Estimates for ideal, clean interfaces

At the estimated r2SCAN+rVV10 level, Pnma YScO3 (001)/Pm-3m TlBr (110) shows a work of separation of 1 J/m².
According to estimated r2SCAN+rVV10, C2/m Pt3Si(11-1) on P-31m Ta2N(10-10) has a work of separation of 4.1 J/m².
According to estimated r2SCAN+rVV10, P63/mmc Hf2S (0001)/Fm-3m KI (100) (remark: this method failed a lab check: work of separation) has a work of separation of 0.5 J/m².
According to estimated r2SCAN+rVV10, P21212 Pd7Se4 (010)/Fd-3m YRh2 (100) has a work of separation of 3.2 J/m².
At the estimated r2SCAN+rVV10 level, P-3m1 Ta2C (0001)/Im-3m Fe (110) shows a work of separation of 5.2 J/m².
According to estimated r2SCAN+rVV10, Cmcm BaPd (010)/Pm-3m LaZn (111) has a work of separation of 1.2 J/m².
According to estimated r2SCAN+rVV10, I4/mmm Rb2HgO2 (110)/Cmc21 Mg2PN3 (100) has a work of separation of 1.3 J/m².
At the estimated r2SCAN+rVV10 level, I41md TaP (101)/P6/mmm TiB2 (10-12) shows a work of separation of 3.2 J/m².
At the estimated r2SCAN+rVV10 level, Imma BaAg2 (011)/I-42d CuGaSe2 (101) (remark: this method failed a lab check: work of separation) shows a work of separation of 1.2 J/m².
According to estimated r2SCAN+rVV10, P63/mmc VP (10-10)/Fm-3m Pb (100) has a work of separation of 1.1 J/m².
According to estimated r2SCAN+rVV10, Pm-3n V3Sb(110) on P42/mnm ZnF2(110) (remark: this method failed a lab check: work of separation) has a work of separation of 2.2 J/m².
According to estimated r2SCAN+rVV10, Pm-3m MgPd (110)/P-3m1 Ag2BaS2 (0001) (remark: this method failed a lab check: work of separation) has a work of separation of 1.3 J/m².